At the ML-r2SCAN+rVV10 shifted to the HSE06 gap level, K₂Ge₂Te₅ (Pna2₁, orthorhombic) shows a direct optical absorption onset E_onset at 10 μm⁻¹ of 1.94 eV.
According to ML-r2SCAN+rVV10 shifted to the HSE06 gap, Cs₂NbOBr₅ (I4mm, tetragonal) has a direct optical absorption onset E_onset at 10 μm⁻¹ of 3.29 eV.